Compound  Symmetry  System  Method  Remark  Result
TiO₂-La₂O₃-Al₂O₃ glass (molar ratio 58.2:22.7:19.1)  -  -  ML-r²SCAN+rVV10  a learned potential made the glass  elastic modulus (E) 104 GPa
K8Be3ZnGe4Se16  P1  neutral K vacancy, K-rich  ML-DFT-r2SCAN  -  formation enthalpy 3.54 eV
F₆PdZn  R3̄  F self-interstitial (Fᵢ)  ML-DFT-HSE06  further charges may be stable  acceptor level (0/-) above Ev 2.53 eV
Bi₂Cl₉K₂Rb  P321  -  ML-r²SCAN+rVV10  -  mh 1.21 mₑ